Rough figures, taken from calculations and perturbed at random.

Applied to a Hf<sub>5</sub>Si<sub>3</sub>/Si(100) stack, with S segregated at the interface (remark: this method failed its lab check), approximate r2SCAN with HSE06 band edges gives the n-type barrier height as about 0.3 eV.
Approximate HSE (1+/0) thermodynamic transition level below the conduction band edge for Sr<sub>Hf</sub>–Ta<sub>Hf</sub> in monoclinic HfO<sub>2</sub> (P2<sub>1</sub>/c, monoclinic) (remark: the host may rearrange around Sr_Hf–Ta_Hf(+1)): 5.3 eV.
The complex binding energy for E<sub>F</sub> at the VBM (isolated defects minus complex) that approximate HSE assigns to Al<sub>Si</sub>–As<sub>Si</sub> in quartz (SiO<sub>2</sub>) (P3<sub>2</sub>21, trigonal) is 0.40 eV.
As for S<sub>O</sub>–Sr<sub>Hf</sub> in monoclinic HfO<sub>2</sub> (P2<sub>1</sub>/c, monoclinic) (remark: the host may rearrange around Sr_Hf(0)), the complex binding energy for neutral pair from neutral constituents (isolated defects minus complex) with approximate HSE comes out at 3.18 eV.
Approximate r²SCAN puts the energy of the lowest-lying structure found with net charge -1 and pair distance 4.59 Å, referenced to the closest pair for N on O's site next to Si on Hf's site in HfO2 (Pca21) at about 0.5 eV.
